Surrogate-model predictions

{"formula": "Hf0.5Zr0.5O2 in hafnia's polar orthorhombic form, with Hf and Zr in alternate (001) planes", "case": "F interstitial and N at a site normally held by O side by side", "xc": "estimated HSE06", "remark": "shallow levels aren't counted", "energy of the 0/-2 transition below the conduction band bottom [eV]": 3.18}
{"formula": "c-In2O3", "case": "complex of substitutional tungsten on the indium sublattice and a vacancy on the oxygen site", "xc": "ML-HSE06", "remark": "shallow levels aren't counted", "transition level below conduction band (+5/+3) [eV]": 0.85}
{"formula": "α-quartz SiO2", "case": "H interstitial paired with interstitial K", "xc": "ML-predicted HSE06", "remark": "shallow levels aren't counted", "charge transition level (+2/0) below the conduction band minimum [eV]": 4.07}
{"formula": "α-Al2O3", "case": "Re_Al-Zr_Al complex", "xc": "ML-predicted HSE06", "remark": "shallow levels aren't counted", "energy of the +2/+1 transition below the conduction band bottom [eV]": 4.2}
{"formula": "bromellite (BeO)", "case": "vacant O site and Y substituting for Be on neighbouring sites", "xc": "ML-HSE06", "remark": "shallow levels aren't counted", "0/-1 transition level relative to the CBM (downward) [eV]": 2.66}
{"formula": "tungstenite (WS2)", "sg": "P63/mmc", "case": "substitutional Zr on the W site paired with the Cl_S substitutional defect at nearest-neighbour distance", "xc": "ML-HSE06", "remark": "shallow levels aren't counted", "depth of the 0/-1 level below the CBM [eV]": 1.43}
{"formula": "wurtzite AlN", "case": "vacancy of N next to interstitial C", "xc": "estimated HSE06", "remark": "shallow levels aren't counted", "E_C − ε(0/-1) [eV]": 2.29}
{"formula": "diamond cubic Si", "case": "complex of Ag on a lattice site and interstitial vanadium", "xc": "ML-estimated HSE06", "remark": "shallow levels aren't counted", "(+/0) CTL below the CBM [eV]": 0.84}
{"formula": "B1 MgO", "case": "complex of lithium on the magnesium site and a F_i interstitial", "xc": "estimated HSE06", "remark": "shallow levels aren't counted", "E_C − ε(0/-1) [eV]": 5.07}
{"formula": "quartz-type GeO2", "case": "interstitial H atom and one Zn atom in place of a host Ge atom side by side", "xc": "estimated HSE06", "remark": "shallow levels aren't counted", "energy of the 0/-1 transition below the conduction band bottom [eV]": 3.75}
{"formula": "zinc-blende GaAs", "case": "nearest-neighbor pair of a Cr interstitial and Mo at a Ga site", "xc": "ML-HSE06", "remark": "shallow levels aren't counted", "transition level below conduction band (0/-1) [eV]": 0.12}
{"formula": "zinc-blende ZnSe", "case": "Ag_Zn-Ga_Zn pair", "xc": "ML-estimated HSE06", "remark": "shallow levels aren't counted", "energy of the +1/0 transition below the conduction band bottom [eV]": 2.29}
{"formula": "cubic ZnTe", "case": "Br on Te's site next to Cl on Te's site", "xc": "ML-predicted HSE06", "remark": "shallow levels aren't counted", "E_C − ε(+2/0) [eV]": 0.78}
{"formula": "beta-Ga2O3", "case": "Sc_Ga-Ta_Ga pair", "xc": "ML-estimated HSE06", "remark": "shallow levels aren't counted", "E_C − ε(+2/+1) [eV]": 0.86}
{"formula": "wurtzite GaN", "case": "Mo atom occupying a Ga site next to a N vacancy", "xc": "ML-predicted HSE06", "remark": "shallow levels aren't counted", "E_C − ε(+3/+2) [eV]": 2.35}
{"formula": "HfSiO4", "sg": "I41/amd", "case": "Na substituting for Hf next to Te on the O site", "xc": "ML-estimated HSE06", "remark": "shallow levels aren't counted", "+1/-1 transition level relative to the CBM (downward) [eV]": 5.13}